# Properties predicted by machine learning for known or invented materials (not first-principles results)

[ML-r²SCAN] monoclinic C4H8N2O (P21/c): ion-clamped dielectric constant (r²SCAN) = 2.5